Properties predicted by machine learning for known or invented materials (not calculations):

ML-r2SCAN+rVV10 run on Pm-3m TmTl(100) on F-43m ThNiSn(100) (remark: this method failed a lab check) finished: work of separation (WoS) = 2.62 J/m^2